Surrogate-model predictions

When Be in place of one Si atom paired with Ga in place of one C atom in 4H-SiC [P63mc] is calculated with estimated HSE06, the energy lowering upon pairing, Be_Si(-1) + Ga_C(+1) → Be_Si–Ga_C(0) is 2.71 eV.
We ran surrogate HSE06 on Ge in interstitial configuration carrying total charge +4 in tetragonal ZrO2 and found that its energy barrier for diffusion (excluding formation) is 2.48 eV.
We ran estimated HSE06 on a complex of substitutional Ga on the Ge sublattice and Zn replacing a Ge atom in diamond-cubic Ge [Fd-3m] (remark: shallow levels aren't counted) and found that its transition level below conduction band (-2/-3) is 0.25 eV.
When boron at a hafnium site paired with tantalum at a hafnium site in polar orthorhombic HfO2 is calculated with ML-predicted HSE06, the energy released by the reaction B_Hf(0) + Ta_Hf(+1) → B_Hf–Ta_Hf(+1) is 0.39 eV.
When a complex of a Sn atom occupying a B site and an extra, interstitial Cr atom in bulk hexagonal BN is calculated with surrogate HSE06 (remark: shallow levels aren't counted), the ε(0/-1) − E_V is 4.92 eV.
We ran ML-predicted HSE06 on Sc_Si + V_Si complex in charge state -1 in Si (diamond-cubic) and found that its migration barrier is 2.2 eV.
When a complex of substitutional Mn on the Al sublattice and substitutional P on the Al sublattice in alpha-Al2O3 [R-3c] is calculated with surrogate HSE06 (remark: shallow levels aren't counted), the location of ε(+3/+2) above the valence band edge is 1.33 eV.
We ran surrogate HSE06 on one Ge atom in place of a host Ga atom with substitutional C on the Ga site as its nearest neighbour in beta-Ga2O3 [C2/m] (remark: shallow levels aren't counted) and found that its +3/+2 thermodynamic level (from VBM) is 0.09 eV.
We ran ML-estimated HSE on an interstitial vanadium atom adjacent to sulfur at the oxygen position in zinc monoxide and found that its association energy (isolated defects minus complex) for neutral defects is 0.1 eV.
When substitutional Mg on the Zn site and one Sb atom in place of a host In atom on neighbouring sites in crystalline InGaZnO4, with Ga and Zn ordered in rows is calculated with surrogate HSE06, the binding energy for E_F pinned at the conduction band's bottom is 0 eV.